GaAs0.0625Sb0.9375/GaAs0.875Sb0.125 on InAs(001) by ML-HSE06+SOC (remark: this method failed a lab check) → valence band step from GaAs0.875Sb0.125 to GaAs0.0625Sb0.9375 0.15 eV
Dy(BrO3)3·2H2O (space group P-1, No. 2) by ML-r2SCAN+rVV10 (remark: 4f levels left out) → estimated band-gap energy 4.75 eV
Ag2S5 (space group C2, No. 5) by ML-r2SCAN+rVV10 → shear modulus μ 12.2 GPa
AlAu2Sc (space group P-6, No. 174) by ML-DFT-r2SCAN → ΔEf -0.74 eV atom⁻¹
cubic Al(111) on tetragonal Cs2HgO2(001) by ML-r2SCAN+rVV10 with HSE06 band edges (remark: this method failed a lab check) → Schottky barrier Φn 2.68 eV
Be3Ni/a-Al2O3 interface, with 4.5 O/nm² at the interface by ML-DFT-r2SCAN (remark: a learned potential made the glass; this method failed a lab check) → Φm,eff 3.79 eV
a-Si–B–W–O–N (19.7 at.% Si, 10.4 at.% B, 4.5 at.% W, 59.6 at.% O and 5.9 at.% N) by ML-r2SCAN with HSE06's shift (remark: a learned potential made the glass; this method failed a lab check) → estimated Tauc gap energy ET 4.56 eV
amorphous As28Si9Se63 by ML-DFT-HSE06 (remark: a learned potential made the glass) → estimated electronic band gap ignoring tail states 2.41 eV
MgCa2As2 (001) (space group Cmc2_1, No. 36) by ML-r2SCAN+rVV10 → IP 3.74 eV
GaTh3SiC2N (0001) (space group R3m, No. 160) by ML-DFT-r2SCAN → E_surf 1.26 J/m^2
LiAlTe2 (space group I-42d), N on Te's site by ML-DFT-HSE06 (remark: further charges may be stable) → (0/1−) CTL above the VBM 0.39 eV
Si(111) with a Mg2Er overlayer by ML-DFT-r2SCAN → interfacial energy -0.14 J/m^2
NbSi2 (space group Cmcm), (001) surface by ML-DFT-r2SCAN → workfunction 4.29 eV
PbMgO3 (space group R3c, No. 161) by ML-DD-r2SCANH with spin-orbit coupling → estimated band-gap energy 2.50 eV
hexagonal Hf2S(10-12) on cubic CdS(110) by ML-r2SCAN+rVV10 with HSE06 band edges (remark: this method failed a lab check) → Schottky barrier Φn -0.06 eV
GaLi4SbO6 (space group C2, No. 5), hafnium substituting for gallium (Hf_Ga) by ML-DFT-HSE06 (remark: further charges may be stable) → (0/1−) CTL above the VBM 4.92 eV
a-Al30.5Si6.6Ca2O60.9 by ML-r2SCAN with HSE06's shift (remark: a learned potential made the glass; this method failed a lab check) → estimated Tauc gap energy ET 5.82 eV
Fe2Hf7Pu7 (100) (space group P-43m, No. 215) by ML-r2SCAN+rVV10 → E_surf 1.76 J/m^2
Sr2IrRuO6 (space group P4) by ML-DFT-r2SCAN → incompressibility 174 GPa
WAl3 (space group I4/mmm), (101) surface by ML-DFT-r2SCAN → E_surf 2.05 J/m^2
amorphous Zn72Ba13S12Sn3 oxide by ML-r2SCAN+rVV10 (remark: a learned potential made the glass) → elastic modulus 69 GPa
Ta8VMo8H2Pd8 (space group C2/m, No. 12) by ML-DFT-r2SCAN → ΔEf -0.23 eV atom⁻¹
PtOs2Zr3 (space group P4/mmm, No. 123) by ML-DFT-r2SCAN → incompressibility 201 GPa
AgCuMgSiTe3S (space group Pc) by ML-r2SCAN+rVV10 → shear modulus μ 18.4 GPa